ML estimates for materials that may not exist (not simulated directly)

crystal & space group & case & theory & site-exchange energy for two neighboring atoms [eV] \\
\hline
MnB$_{2}$ & P6/mmm & paired B-on-Mn and Mn-on-B antisites, charge: 0 & ML-r2SCAN & 6.18 \\